# Surrogate-model predictions (not calculations)

We ran ML-r2SCAN+rVV10 with HSE06 band edges on V (110) bonded to B2O3 (01−11) (trigonal boria structure) and found that its electron barrier is 3.23 eV.
We ran ML-r2SCAN+rVV10 with HSE06 band edges on Al(111) on Sc2O3(110) (bixbyite structure) and found that its electron barrier is 1.45 eV.
When Ru (0001) bonded to KCl (110) (rock salt structure) is calculated with ML-r2SCAN+rVV10 with HSE06 band edges, the electron barrier is 2.53 eV.
We ran ML-r2SCAN+rVV10 with HSE06 band edges on Ir(001) on Sb2O3(100) (valentinite structure) and found that its electron barrier is 1.70 eV.
We ran ML-r2SCAN+rVV10 with HSE06 band edges on Co (0001) bonded to LaInO3 (010) (orthorhombic perovskite structure) and found that its electron barrier is 1.77 eV.
When Au (111) bonded to GaN (10−10) (wurtzite structure) is calculated with ML-r2SCAN+rVV10 with HSE06 band edges, the electron barrier is 1.59 eV.
When Ni (111) bonded to WO3 (010) (monoclinic tungsten trioxide structure) is calculated with ML-r2SCAN+rVV10 with HSE06 band edges, the electron barrier is -0.02 eV.
We ran ML-r2SCAN+rVV10 with HSE06 band edges on Ba(110) on YTaO4(−111) (M′-fergusonite structure) and found that its electron barrier is 0.73 eV.